* In0.875Al0.125P/In0.125Al0.625Ga0.25As0.4375Sb0.5625 on InP(001): ML-HSE06 + spin-orbit coupling estimated band gap Eg of In₀.₈₇₅Al₀.₁₂₅P 1.58 eV
* Ga₀.₃₇₅In₀.₆₂₅As/In₀.₆₂₅Al₀.₂₅Ga₀.₁₂₅P heterostructure, (110) orientation, at the in-plane lattice constant of GaAs: ML-HSE06 + spin-orbit coupling estimated band gap Eg of In₀.₆₂₅Ga₀.₃₇₅As 0.60 eV